Learned estimates of DFT results (not simulated directly):

Compound; Symmetry; Functional; Valence spin splitting [meV]
monoclinic Ba3 Cl23 Rb1 Zr3; C2/c, No. 15; ML-r2SCAN with spin–orbit coupling; 0.0
monoclinic Al1 Cs2 F6 Fr1; P2₁/c, No. 14; ML-r2SCAN with spin–orbit coupling; 0.0
Ba2HgAsP; Pmmn; ML-r2SCAN with spin–orbit coupling; 0.0
orthorhombic Ca1 O3 Po1; Pna2₁, No. 33; ML-r2SCAN with spin–orbit coupling; 9.8
triclinic C₁₁H₁₅ClN₂Se₃S; P1̄, No. 2; ML-r2SCAN with spin–orbit coupling; 0.0
hexagonal Ca5 Cl1 Nb3 O12; P6₃/m, No. 176; ML-r2SCAN with spin–orbit coupling; 0.0
Rb4FeCl3; Cmmm; ML-r2SCAN with spin–orbit coupling; 0.0
triclinic C₁₂H₁₈PbN₁₀O₁₀As₂; P1̄, No. 2; ML-r2SCAN with spin–orbit coupling; 0.0
orthorhombic P1 Rh1 Se1; Pbca, No. 61; ML-r2SCAN with spin–orbit coupling; 0.0
Ba2CaH6Se4O2; P3121; ML-r2SCAN with spin–orbit coupling; 0.4
monoclinic magnesium selenate (MgSeO₄); P2₁/c, No. 14; ML-r2SCAN with spin–orbit coupling; 0.0
triclinic C₁₆H₁₂FIO₂Pt; P1̄, No. 2; ML-r2SCAN with spin–orbit coupling; 0.0
monoclinic Li1 Pa1 Te4 Tl2; P2/m, No. 10; ML-r2SCAN with spin–orbit coupling; 0.0
orthorhombic calcium pyroborate (Ca₂B₂O₅); Ima2, No. 46; ML-r2SCAN with spin–orbit coupling; 0.0
triclinic Cs2 H2 O4 Th1; P1̄, No. 2; ML-r2SCAN with spin–orbit coupling; 0.0
AgBiWS4; P-1; ML-r2SCAN with spin–orbit coupling; 0.0